Surrogate-model predictions

crystal; space group; system; method; result
ferroelectric orthorhombic hafnium(IV) oxide; -; hydrogen-nitrogen pair (H_i–N_i); surrogate HSE06; E_bind (Fermi level at the host's own trapped hole's level, energy cost of separating the pair) -0.94 eV
4H-carborundum; P63mc; hafnium-silicon pair (Hf_Si–Si_i); estimated HSE06; E_bind (Hf_Si^0 + Si_i^0 ⇌ (Hf_Si–Si_i)^0, energy cost of separating the pair) 0.73 eV
wurtzite GaN; P63mc; interstitial Cu next to interstitial F; estimated HSE06; E_bind (Cu_i^+1 + F_i^+1 ⇌ (Cu_i–F_i)^+2, energy cost of separating the pair) 0.51 eV
α-quartz SiO2; P3221; interstitial C next to interstitial Cr; ML-HSE06; E_bind (E_F at midgap, energy cost of separating the pair) 2.21 eV